Predictions of a model fitted to DFT for known or invented materials.

Q: What does ML-r2SCAN give for TiB2 on BAs(001)?
A: The γ_int is 2.40 J m⁻².

Task: estimate the ML-r2SCAN result for the Pt₃Ga/AlSb(110) metal-semiconductor junction.
Answer: γ_int -0.68 J m⁻²

Q: What does ML-r2SCAN give for the Ti₃SiC₂/3C-SiC(001) metal-semiconductor junction?
A: The γ_int is 0.94 J m⁻².

Task: estimate the ML-r2SCAN result for Ti3Ir on 4H-SiC(000-1).
Answer: γ_int 0.85 J m⁻²

Q: What does ML-r2SCAN give for MoB on Si(001), with segregated As?
A: The γ_int is 1.60 J m⁻².

Task: estimate the ML-r2SCAN result for the Nb₃Sb/AlGaAs₂(001) metal-semiconductor junction.
Answer: γ_int 0.82 J m⁻²

Q: What does ML-r2SCAN give for WN on CdSe(0001)?
A: The γ_int is -0.66 J m⁻².

Q: What does ML-r2SCAN give for the NiP₃/4H-SiC(0001) metal-semiconductor junction?
A: The γ_int is 1.59 J m⁻².

Q: What does ML-r2SCAN give for Zr3In on diamond(001)?
A: The γ_int is 2.58 J m⁻².

Task: estimate the ML-r2SCAN result for YPd3 on H-terminated diamond(001).
Answer: γ_int 1.46 J m⁻²

Q: What does ML-r2SCAN give for the Pt₂Ga₃/GaAs(001) metal-semiconductor junction?
A: The γ_int is 0.90 J m⁻².

Task: estimate the ML-r2SCAN result for Ta2Ni on ZnO(10-10).
Answer: γ_int -0.26 J m⁻²

Task: estimate the ML-r2SCAN result for the CuAl/Si(001) metal-semiconductor junction, with Er segregated at the interface.
Answer: γ_int 0.81 J m⁻²

Task: estimate the ML-r2SCAN result for the Ag₃Sn/InP(110) metal-semiconductor junction.
Answer: γ_int 0.62 J m⁻²

Q: What does ML-r2SCAN give for NiSb on CdS(10-10)?
A: The γ_int is 0.86 J m⁻².

Task: estimate the ML-r2SCAN result for Pd2Ge on diamond(110).
Answer: γ_int 4.79 J m⁻²

Q: What does ML-r2SCAN give for the TiB/ZnTe(110) metal-semiconductor junction?
A: The γ_int is 1.44 J m⁻².

Q: What does ML-r2SCAN give for the CrB/ZnS(110) metal-semiconductor junction?
A: The γ_int is 2.34 J m⁻².

Task: estimate the ML-r2SCAN result for Hf5Si3 on BeTe(110).
Answer: γ_int 0.89 J m⁻²

Q: What does ML-r2SCAN give for the VPd₃/3C-SiC(110) metal-semiconductor junction?
A: The γ_int is 1.47 J m⁻².

Task: estimate the ML-r2SCAN result for WB2 on AlGaAs2(001).
Answer: γ_int 1.85 J m⁻²

Q: What does ML-r2SCAN give for the HfGe₂/SiGe(110) metal-semiconductor junction?
A: The γ_int is 1.05 J m⁻².

Task: estimate the ML-r2SCAN result for the YSn₃/4H-SiC(000-1) metal-semiconductor junction.
Answer: γ_int 1.24 J m⁻²

Q: What does ML-r2SCAN give for the ZrPt₃/InAlP₂(001) metal-semiconductor junction?
A: The γ_int is 0.77 J m⁻².